Machine-learning estimates, not calculations

body-centered cubic Mo(100)/hexagonal Tm(10-10)
functional: ML-r2SCAN+rVV10
work of separation: 3.5 J/m²

Au(111) on V2O5(001) (shcherbinaite structure)
functional: ML-r2SCAN+rVV10
remark: this method failed a lab check: a work of adhesion's change between two substrates
work of separation: 0.51 J/m²

cubic K2PdCl6(111)/tetragonal MgF2(110)
functional: ML-r2SCAN+rVV10
work of separation: 0.29 J/m²

I-42d AgAlS2(110) on Pna21 ZnSiN2(100)
functional: ML-r2SCAN+rVV10
work of separation: 1.44 J/m²

tetragonal Pt3Ge(101)/cubic BaSnO3(100)
functional: ML-r2SCAN+rVV10
remark: this method failed a lab check: work of separation
work of separation: 1.73 J/m²

P63/mmc V2GaC(0001) on Ibam SiSe2(010)
functional: ML-r2SCAN+rVV10
remark: this method failed a lab check: work of separation
work of separation: 2.68 J/m²

C49-type ZrSi2(001)–Ga(010) interface
functional: ML-r2SCAN+rVV10
remark: this method has passed no lab check, and failed one on pairs that react
work of separation: 1.97 J/m²

marcasite-type NiSb2(010)/cubic TiRu(110)
functional: ML-r2SCAN+rVV10
work of separation: 2.59 J/m²

Fm-3m Ca(100) on I4/mmm NbPd3(112)
functional: ML-r2SCAN+rVV10
work of separation: 2.28 J/m²

orthorhombic Sr2Si(100)/tetragonal RbAlF4(100)
functional: ML-r2SCAN+rVV10
work of separation: 0.57 J/m²

α-Ti3AlC2(0001)/cubic Fe(111)
functional: ML-r2SCAN+rVV10
work of separation: 4.18 J/m²

B1 TbTe(100)/orthorhombic TcP3(100)
functional: ML-r2SCAN+rVV10
remark: this method failed a lab check: work of separation
work of separation: 1.39 J/m²

B2 TbZn(110)/trigonal Li2CeP2(0001)
functional: ML-r2SCAN+rVV10
remark: this method failed a lab check: work of separation
work of separation: 1.28 J/m²

tetragonal Nb4O5(100)/CsCl-type HoRh(110)
functional: ML-r2SCAN+rVV10
work of separation: 3.47 J/m²

cubic AcH2(110)/CrSi2-type TaGe2(0001)
functional: ML-r2SCAN+rVV10
work of separation: 1.85 J/m²

monoclinic Gd3BiO3(100)/tetragonal CaHCl(001)
functional: ML-r2SCAN+rVV10
work of separation: 0.47 J/m²

hexagonal Co(0001)/tetragonal LaCuOSe(100)
functional: ML-r2SCAN+rVV10
remark: this method failed a lab check: work of separation
work of separation: 1.55 J/m²

tetragonal Zr3Te(101)/hexagonal LaZn5(10-10)
functional: ML-r2SCAN+rVV10
work of separation: 2.34 J/m²

Ag(111) on MoSi2(101) (molybdenum disilicide structure)
functional: ML-r2SCAN+rVV10
remark: this method has passed no lab check, and failed one on pairs that react
work of separation: 2.32 J/m²

F-43m VFeSb(110) on Pm-3m KZnF3(110)
functional: ML-r2SCAN+rVV10
work of separation: 1.33 J/m²

ZrO2(111) (baddeleyite type)–Pt(001) interface
functional: ML-r2SCAN+rVV10
remark: this method failed a lab check: a work of adhesion's change between two substrates
work of separation: 1.34 J/m²

tetragonal Hf3Ge2(100)/orthorhombic Ta5B6(010)
functional: ML-r2SCAN+rVV10
work of separation: 3.85 J/m²

trigonal Pr2O2S(0001)/α-CaF2(111)
functional: ML-r2SCAN+rVV10
work of separation: 1.34 J/m²

rhombohedral Ti5Al2C3(0001)/tetragonal Pd4S(001)
functional: ML-r2SCAN+rVV10
work of separation: 5.22 J/m²